Estimated by a model fitted to DFT

| Crystal | Case | Method | Remark | Transition level above valence band (+1/0) [eV] |
|---|---|---|---|---|
| zinc-blende ZnS | nearest-neighbour pair of Ga substituting for Zn and a vacancy on the S sublattice | ML-predicted HSE06 | shallow levels aren't counted | 2.49 |